Machine-learning estimates for possibly hypothetical materials (not calculations)

Ir₂Ba₃O₇ [I4/mmm] by ML-r2SCAN+U => logarithmic volume derivative of the magnetic moment 0.77
TaEu₃O₆ [R3̄] by ML-r2SCAN+U => logarithmic volume derivative of the magnetic moment 0.05
Rh₃MnAs₄ [Pm] by ML-DFT-r2SCAN => logarithmic volume derivative of the magnetic moment 1.80
Sc15Ti3Zn12FeAu4C5 [P4/mmm] by ML-DFT-r2SCAN => logarithmic volume derivative of the magnetic moment 2.12